According to ML-r2SCAN+rVV10 with HSE06 band edges, 1L Bi2Se3 contacted by NbN(100) (remark: this method failed a lab check) has a φBn of -0.9 eV.
According to ML-r2SCAN+rVV10 with HSE06 band edges, 1L BiOBr contacted by Ti3C2Cl2 (remark: this method failed a lab check) has a φBn of -0.2 eV.
At the ML-r2SCAN+rVV10 with HSE06 band edges level, 1L PdSe2 contacted by PtTe2 (remark: this method failed a lab check) shows a φBn of 0.8 eV.
At the ML-r2SCAN+rVV10 with HSE06 band edges level, 1L Bi2Te3 contacted by Ag(110) (remark: this method failed a lab check) shows a φBn of -0.8 eV.
At the ML-r2SCAN+rVV10 with HSE06 band edges level, monolayer PdSe2 on Ta2Se (remark: this method failed a lab check) shows a φBn of 0.6 eV.
At the ML-r2SCAN+rVV10 with HSE06 band edges level, monolayer PdS2 on Mo(100) (remark: this method failed a lab check) shows a φBn of 1.3 eV.
According to ML-r2SCAN+rVV10 with HSE06 band edges, 1L HfSe2 contacted by VTe2 (remark: this method failed a lab check) has a φBn of 0.3 eV.
According to ML-r2SCAN+rVV10 with HSE06 band edges, 1L Sb2Te3 contacted by NiTe2 (remark: this method failed a lab check) has a φBn of 0.0 eV.
According to ML-r2SCAN+rVV10 with HSE06 band edges, monolayer h-BN on Ag(110) (remark: this method failed a lab check) has a φBn of 2.3 eV.
According to ML-r2SCAN+rVV10 with HSE06 band edges, monolayer GaSe on Os(10-10) (remark: this method failed a lab check) has a φBn of 1.0 eV.
At the ML-r2SCAN+rVV10 with HSE06 band edges level, 1L PtS2 contacted by 1T-TaS2 (remark: this method failed a lab check) shows a φBn of 1.0 eV.
At the ML-r2SCAN+rVV10 with HSE06 band edges level, 1L GaS contacted by ZrSiTe (remark: this method failed a lab check) shows a φBn of 1.3 eV.
According to ML-r2SCAN+rVV10 with HSE06 band edges, 1L GaTe contacted by MoSi2(110) (remark: this method failed a lab check) has a φBn of 0.5 eV.
At the ML-r2SCAN+rVV10 with HSE06 band edges level, 1L PtS2 contacted by Nb(100) (remark: this method failed a lab check) shows a φBn of 2.0 eV.
At the ML-r2SCAN+rVV10 with HSE06 band edges level, 1L WSi2N4 contacted by W(111) (remark: this method failed a lab check) shows a φBn of 0.4 eV.
At the ML-r2SCAN+rVV10 with HSE06 band edges level, 1L ZrNCl contacted by TaN(100) (remark: this method failed a lab check) shows a φBn of -0.2 eV.